Machine-learning estimates for known or invented materials (not first-principles results):

crystal, space group, method, logarithmic volume derivative of the magnetic moment
beryllium chromium carbide Be₂CrC₃, "Cmc2₁, #36", ML-r²SCAN, 2.54
ScFeCo3As5O20, P21/m, ML-r2SCAN+U, 0.08
La3NiGa8, R-3m, ML-r²SCAN, 2.95
intermetallic VFe₄Cu₃, "Immm, #71", ML-r²SCAN, 0.82